Rough figures, taken from calculations and perturbed at random

1. wurtzite GaN, Sc atom occupying a Ga site beside Be replacing a Ga atom: approximate HSE06 pair binding energy for a Fermi level at the conduction band's bottom 0.23 eV
2. GeO2, P_int^+3, rutile: approximate HSE06 migration barrier (in all three dimensions) 3.01 eV
3. HfZrO4 (space group Pc), Mg on Hf's site next to Y on Hf's site, an ordered alloy: approximate HSE06 (remark: the host may rearrange around Mg_Hf–Y_Hf(+1); Mg_Hf–Y_Hf can rearrange into a lower defect; the host may rearrange around Mg_Hf(+1); a lower state of Mg_Hf(+1) may be missing; the host may rearrange around Y_Hf(+1)) pair binding energy for a Fermi level at the host's own trapped hole's level 0.94 eV
4. 3C-SiC (space group F-43m), complex of one B atom in place of a host C atom and the B-on-C substitution at nearest-neighbour separation: approximate HSE06 thermodynamic +1/0 level above the valence band -0.33 eV
5. monoclinic HfO2, nearest-neighbor pair of a N_i interstitial and titanium substituting for hafnium: approximate HSE06 (remark: Ti_Hf–N_i can rearrange into a lower defect; N_i can rearrange into a lower defect) binding energy (positive if they attract) (between neutral defects) 0.31 eV
6. monoclinic ZrO2, F on O's site next to Si on Zr's site: approximate HSE06 charge-neutral pair binding energy 0.79 eV
7. hexagonal BN, substitutional Si on the B sublattice beside an O atom occupying a N site: approximate HSE06 binding energy of the pair in charge state 0 2.35 eV
8. hafnon, HfSiO4, interstitially diffusing Ar with charge 0: approximate r2SCAN migration barrier (along [0 0 1]) 0.06 eV